{"formula": "Cu2Pd", "sg": "Pmm2", "xc": "ML-r2SCAN meta-GGA", "remark": "probably metallic, and in good metals electrons carry most of the heat", "minimum phonon thermal conductivity [W/(m K)]": 0.94}
{"formula": "Mg₃Pd₄Sn₄", "sg": "C2/m, No. 12", "xc": "ML-r2SCAN meta-GGA", "remark": "probably metallic, and in good metals electrons carry most of the heat", "minimum phonon thermal conductivity [W/(m K)]": 0.587}
{"formula": "GaHfRh₄Sc₂", "sg": "P4/mmm, No. 123", "xc": "ML-r2SCAN meta-GGA", "remark": "probably metallic, and in good metals electrons carry most of the heat", "minimum phonon thermal conductivity [W/(m K)]": 0.821}
{"formula": "CsO₆TeV", "sg": "P2₁/c, No. 14", "xc": "ML-r2SCAN meta-GGA", "minimum phonon thermal conductivity [W/(m K)]": 0.85}